Estimated by a model fitted to DFT

compound & symmetry & case & method & result \\
\hline
4H-SiC & P63mc & Se_C-K_i complex & ML-HSE06 & fixed-charge binding energy for Se_C(+2) + K_i(+1) → Se_C–K_i(+3) -0.87 eV \\
polar orthorhombic HfO2 & - & Mg on Hf's site next to interstitial Fe & ML-estimated HSE06 & complex binding energy, Mg_Hf(-2) + Fe_i(+1) → Mg_Hf–Fe_i(-1) 0.99 eV \\